At the ML-DFT-r2SCAN level, the (001) surface of SmCoAsO in P4/nmm shows a surface energy of 1.4 J/m2.
According to ML-vdW-DF-cx, a (0001) slab of Bi2TiS6 in R-3, rhombohedral has a surface energy of 0.1 J/m2.
According to ML-r²SCAN+U+rVV10, a (10-1) slab of Ta2Cu3W4O18 in P21, monoclinic has a surface energy of 1.0 J/m2.
At the ML-DFT-r2SCAN level, a (201) slab of AgHgS in C2/m, monoclinic shows a surface energy of 0.3 J/m2.
At the ML-r²SCAN+U level, a (0001) slab of TlNi2PtO3(AsO4) in R-3, rhombohedral shows a surface energy of 0.1 J/m2.
According to ML-r²SCAN+rVV10, a (01-15) slab of RaGa2O4 in R-3, rhombohedral has a surface energy of 1.1 J/m2.
At the ML-DFT-r2SCAN level, a (001) slab of Sn14Cu2P6S7 in Pmmm, orthorhombic shows a surface energy of 0.2 J/m2.
According to ML-DFT-r2SCAN, the (101) surface of Y2ScHfP4 in P2/m has a surface energy of 1.1 J/m2.